Estimated by a model fitted to DFT

α-Al2O3 (R-3c), vacancy of O next to interstitial vanadium (V, which isn't a vacancy); ML-HSE; binding energy of the complex for V_O²⁻ + vanadium_i¹⁻ ⇌ (V_O-vanadium_i)³⁻ (energy released on pairing) 2.79 eV
bixbyite In2O3, Na at the In position neighboring Fe at the In position; estimated HSE; binding energy of the complex for Fermi level at the host's own trapped hole's level (energy released on pairing) 0.37 eV
α-quartz SiO2 (P3221), interstitial F next to interstitial Li; ML-HSE; binding energy of the complex for Fermi energy at the valence band edge (energy released on pairing) -0.67 eV
bixbyite O3Y2, K in an interstitial position neighboring Fe in an interstitial position; estimated HSE; binding energy of the complex for Fe_i³⁺ + K_i¹⁺ ⇌ (Fe_i-K_i)⁴⁺ (energy released on pairing) -0.73 eV
diamond cubic Si (Fd-3m), Zn on Si's site next to interstitial vanadium (V, which isn't a vacancy); ML-estimated HSE; binding energy of the complex for neutral pair from neutral constituents (energy released on pairing) 2.62 eV
4H-CSi, Cl at the Si position neighboring B at the C position; ML-estimated HSE; binding energy of the complex for neutral pair from neutral constituents (energy released on pairing) 3.44 eV
beta-N4Si3, Cr in an interstitial position neighboring C at the Si position; estimated HSE; binding energy of the complex for C_Si⁰ + Cr_i¹⁺ ⇌ (C_Si-Cr_i)¹⁺ (energy released on pairing) 1.64 eV
ceria (CeO2) (#225), Ni in an interstitial position neighboring Ta at the Ce position; surrogate HSE; binding energy of the complex for Fermi energy at mid-gap (energy released on pairing) 0.44 eV
GaInO4Zn (#10), W at the In position neighboring Hf at the Zn position, an ordered alloy; surrogate HSE; binding energy of the complex for Hf_Zn²⁺ + W_In¹⁺ ⇌ (Hf_Zn-W_In)³⁺ (energy released on pairing) -0.38 eV
anatase (O2Ti), vanadium in an interstitial position neighboring La at the Ti position; ML-HSE; binding energy of the complex for La_Ti¹⁻ + vanadium_i¹⁺ ⇌ (La_Ti-vanadium_i)⁰ (energy released on pairing) 0.3 eV
BN (F-43m), Cu on B's site next to Zn on B's site; ML-HSE; binding energy of the complex for neutral pair from neutral constituents (energy released on pairing) 0.71 eV
tetragonal rutile O2Sn, vanadium in an interstitial position neighboring Ta at the Sn position; ML-HSE; binding energy of the complex for Ta_Sn¹⁺ + vanadium_i⁰ + e⁻ ⇌ (Ta_Sn-vanadium_i)⁰ (energy released on pairing) 0.29 eV